Q: What does an ML model of the study of adsorption in HSE06 (starting from r2SCAN's structures) give for the (11-21) surface of MnCoP in P-62m, hexagonal?
A: The adsorption energy of O by HSE06 is -0.4 eV.

Q: What does ML-r2SCAN give for the (10-10) surface of Zr5Ir3 in P6122?
A: The adsorption energy of O by r2SCAN is -3.5 eV.